ML estimates for real and hypothetical materials

Calculations on a vacancy on the Al sublattice in Al2SiSe in I-42d with ML-r2SCAN with HSE06 band edges (remark: further charges may be stable) yield a (0/+) defect level above the top of the valence band of 0.5 eV. Calculations on a vacancy on the Lu sublattice in Lu2Sr3O6 in I4/mmm with ML-hybrid DFT (HSE06) (remark: further charges may be stable) yield a (0/+) defect level above the top of the valence band of 0.8 eV.